Learned estimates of DFT results for known or invented materials (not simulated directly).

| crystal | space group | functional | remark | result |
|---|---|---|---|---|
| BaY2B18 | P4/mmm | ML-r2SCAN | - | CIELAB lightness L* 50.1 |
| BaPb2(CO3)2F2 | R-3m | ML-r²SCAN shifted to the HSE06 gap+SOC | - | refractive index in the long-wavelength limit 1.91 |
| TmFe2GeC | Cmcm | ML-r2SCAN | 4f moments left out | magnetization M 0.000 μ_B/atom |
| BaPdAu2Ge | Imm2 | ML-r2SCAN | - | absorptive part of the interband relative permittivity at 1.25 eV 18.7 |